Within an ML model of the study of adsorption in HSE06+D4 (starting from r2SCAN's structures), the (120) surface plane of Pt$_{3}$Cu$_{3}$Bi$_{2}$ intermetallic (space group Pmmm) is found to have an adsorption energy of CO by HSE06+D4 of -1.61 eV.
Within ML-HSE06, K2Nb2Si2Sb2Te5 (space group P21/m) is found to have an electronic permittivity of 12.3.
WCo intermetallic (space group Pm$\bar{3}$m) was studied in ML-r²SCAN, where its resistivity at 300 K equals 18.3 μΩ cm.
The (112) surface plane of RuAl$_{2}$ intermetallic (space group I4/mmm) was studied in ML-RPBE, where its adsorption energy of HCOO by RPBE equals -2.15 eV.
Within ML-r²SCAN, SiO$_{2}$/HfO$_{2}$ (amorphous, oxide dipole layer with Ra/Ga = 50/50) (remark: a learned potential made the glass; this method failed a lab check; the HfO2 is largely crystalline) is found to have a threshold shift of -0.667 V.
Within ML-r²SCAN, Sr2AgCuO4 (space group P4/mmm) (remark: without LO-TO splitting) is found to have a top optical phonon of 536 cm⁻¹.
Within ML-r²SCAN, the As–Au antisite pair in potassium gold bismuth arsenide (K$_{4}$Au$_{2}$BiAs) (space group Amm2) (charge: 0) is found to have an energy to exchange two nearby atoms of 0.61 eV.
Within ML-r²SCAN, SiO$_{2}$/HfO$_{2}$ (amorphous, oxide dipole layer with Ge/Zr = 50/50) (remark: a learned potential made the glass; this method failed a lab check; the HfO2 is largely crystalline) is found to have a threshold shift of -0.083 V.
ordered Hf$_{0.75}$Ti$_{0.25}$O$_{2}$ (space group I$\bar{4}$2m) was studied in ML-HSE06, where its electronic permittivity equals 4.66.
Within ML-HSE06 with spin–orbit coupling, Cu2CdGeTe4 (space group I-42m) is found to have a mean electron mass of 0.199 electron masses.
the junction between In$_{0.75}$Ga$_{0.25}$As$_{0.5625}$Sb$_{0.4375}$ and Al$_{x}$Ga$_{1-x}$Sb (x = 0.5), strained to In$_{0.875}$Al$_{0.125}$P (110) was studied in ML-HSE06 with spin–orbit coupling (remark: this method failed a lab check), where its electron barrier from the first layer into the second equals 0.47 eV.
the amorphous Lu$_{0.7}$Zr$_{0.3}$O$_{1.65}$/GaAs interface was studied in ML-r2SCAN with hybrid band edges (remark: a learned potential made the glass; this method failed a lab check), where its electron barrier equals 1.97 eV.